Surrogate-model predictions (not first-principles results)

According to ML-hybrid DFT (HSE06), IrOsAlTeSeS (Pca2₁, No. 29) has an estimated minimum vertical gap between the valence and conduction bands of 1.27 eV. According to ML-DFT (r2SCAN), YPd₃Sn₂ (P6mm, No. 183) has a volume of 20.1 Å^3/atom.